Rough figures, taken from calculations and perturbed at random

* tin(IV) oxide (P4₂/mnm, #136), nitrogen hopping between interstitial positions, rutile, 3+ charge state: approximate r2SCAN E_m along [0 0 1] 0.87 eV